ML estimates for known or invented materials (not calculations):

With ML-HSE06, we obtain for tetragonal LuMg₃V₄O₁₄ (P4/n) an electronic permittivity of 3.9.
Calculations on monoclinic Y₃Tl₈Cu₄AsO₁₆ (P2₁/c) with ML-r2SCAN yield an electronic permittivity by r2SCAN of 6.3.
With ML-r2SCAN+U and HSE06, we obtain for cubic rubidium calcium fluoride (Pm3̄m) an electronic permittivity of 2.0.
With ML-r2SCAN, we obtain for Sr3Ca6Hg2PbSe12 (P-1) an electronic permittivity by r2SCAN of 6.2.